Estimates, from a fitted model

# ML-estimated atomic volume [Å³ per atom]; ML-estimated thermal conductivity κ [W/(m K)]
Al4W is 15.68 12.7
ErMoClO4 is 16.79 3.05
SbBr2Cl3 is 33.9 0.91
Cs4H3S3O12F is 17.15 0.80
CdLa2Te4 is 34.4 0.94
Ir0.02Ru0.98Si is 12.86 10.2
B6BrH9N2Ni is 10.22 2.29
RbNi2BCl2O3 is 18.03 2.88
Bi0.9Sn0.1 is 32.9 6.2
Ca2PbO3.8S0.2 is 15.44 1.75
C7H6IFN2O is 12.07 1.74
NdH3(TiO2)3 is 10.05 2.17
Cs2Se6PbCl18 is 29.7 0.53
Er6Te2Os [P-62m] is 25.9 1.17
Tm3VPbO8 is 13.67 1.36
EuLiGeH4P2O7 is 11.47 1.64
Fe21Zr2B6 is 11.04 13.2
ZrCl0.02Br2.98 is 31.3 1.88
SrIr(SiO3)3 is 12.77 2.79
LaNi0.77P0.23O3 is 11.96 2.89
MgFe2S4 is 19.15 3.84
Rb3DySi2O7 is 16.67 1.50
In2O11P3Sr3 is 13.90 2.04
H8AuC2O2N4Br is 11.23 1.16